| formula | space group | system | theory | remark | result |
|---|---|---|---|---|---|
| junction between InAs and Al₀.₈₇₅Ga₀.₁₂₅As₀.₅₆₂₅P₀.₄₃₇₅, (110) orientation, at the in-plane lattice constant of InP | - | - | ML-HSE06+SOC | this method failed a lab check | barrier height for holes going from the first layer to the second layer 0.62 eV |
| orthorhombic BeZn₄In₂Cu₂Pt₆ | #30 | (010) face | ML-GGA-PBEsol | - | work function Φ 4.63 eV |
| amorphous Sc2Ti2O7 on monolayer WSe2 | - | - | ML-r2SCAN with hybrid band edges | a learned potential made the glass; this method failed a lab check | barrier height for electrons going from the semiconductor to the insulator 0.50 eV |
| monoclinic Bi₃ScS₆ | #14 | (010) face | ML-r2SCAN+rVV10 | - | E_surf 0.55 J/m^2 |
| monoclinic As₂Rh₂SeO | #4 | - | ML-GW (G₀W₀@HSE06) | - | estimated bandgap energy 1.17 eV |
| cubic GaCr₂Te₄ | #227 | (111) face | ML-RPBE | - | energy of nitrogen adsorption with the revised Perdew–Burke–Ernzerhof (RPBE) functional 0.87 eV |
| junction between AlAs and Al₀.₃₇₅Ga₀.₆₂₅As₀.₇₅P₀.₂₅, (001) orientation, at the in-plane lattice constant of GaAs | - | - | ML-HSE06+SOC | this method failed a lab check | barrier height for electrons going from the first layer to the second layer 0.21 eV |
| non-crystalline AlHfOx (Al:Hf = 92:8) | - | - | ML-r2SCAN+rVV10 | a learned potential made the glass | Young's modulus (Y) 163 GPa |